These calculated values have been blurred a little, so none is exact

| compound | system | theory | remark | transition level above valence band (-2/-3) [eV] |
|---|---|---|---|---|
| monoclinic HfO2 | Ca_Hf-V_O pair | approximate HSE06 hybrid DFT | at or just beyond a band edge in HSE06 | 5.68 |